According to ML-r²SCAN+rVV10, Hf2SbZr (No. 63) has a 700–1350 nm absorption cross section per volume of a sphere in water in the small-particle limit of 5.14 μm²/μm³.
At the ML-DFT-r2SCAN level, La2Ir2Ga (Cmce) shows an Im ε_inter at ħω = 5 eV of 8.6.
According to ML-r²SCAN+U and HSE06, Sr2FeSi2O7 (P-421m) has a largest piezoelectric shear constant d of 3.9 pC/N.
At the ML-DFT-r2SCAN level, Co6Pd3Pt2Si (No. 143) shows a ħω_p (intraband, unscreened) of 4.31 eV.
According to ML-DFT-HSE06, ZrInTe (P4/nmm) has an estimated E_g^SOC of 0.00 eV.
According to ML-r²SCAN+rVV10 shifted to the HSE06 gap, H27I3N4Na3O21 (No. 16) has a birefringence at 589 nm of 0.077.
At the ML-DFT-r2SCAN level, Al3Co8MgSc12 (No. 63) shows a reflectivity (650 nm) of 47.5 %.
At the ML-DFT-HSE06 level, FeO5Ra2Sc (100) (No. 62) (from the bulk band edges) shows an electron affinity χ of 0.79 eV.
According to ML-DFT-r2SCAN, FO3SeY (No. 2) has a shear sound velocity of 2.56 km s⁻¹.
According to ML-DFT-r2SCAN, Ge3Na4O9Ra (No. 5) has an elastic stiffness C44 of 29.3 GPa.
At the ML-DFT-r2SCAN level, F8LiPu2 (No. 12) shows a 400–700 nm absorption cross section per volume of a sphere in water in the small-particle limit of 1.70 μm²/μm³.
At the ML-DFT-r2SCAN level, Mg4Li2InSn (P-6m2) shows an Im ε_inter at ħω = 5 eV of 2.24.